Estimated by a model fitted to DFT

ML-r2SCAN+rVV10 gives cubic Cr(100) on top of hexagonal MgMoN2(0001) (remark: this method failed a lab check: work of separation) a work of separation of 1.4 J/m².
ML-r2SCAN+rVV10 predicts that orthorhombic NiSb2(010) on top of tetragonal Hf5Te4(110) has a work of separation of 1 J/m².
ML-r2SCAN+rVV10 gives P63/mmc C(0001) on Pm-3m FeRh(100) a work of separation of 1.4 J/m².
ML-r2SCAN+rVV10 predicts that hexagonal BaAgP(11-20) on top of rhombohedral LiCoO2(0001) has a work of separation of 1.3 J/m².
ML-r2SCAN+rVV10 predicts that hexagonal C(0001) on top of hexagonal WN(10-10) has a work of separation of 0.7 J/m².
ML-r2SCAN+rVV10 gives cubic ZrRh3(100) on top of cubic HfPdSn(100) (remark: this method failed a lab check: work of separation) a work of separation of 3.9 J/m².
ML-r2SCAN+rVV10 gives tetragonal MoB(001) on top of trigonal IrGe4(10-10) a work of separation of 2.6 J/m².
ML-r2SCAN+rVV10 predicts that hexagonal NiSb(10-11) on top of cubic AlSb(100) (remark: this method failed a lab check: work of separation) has a work of separation of 2 J/m².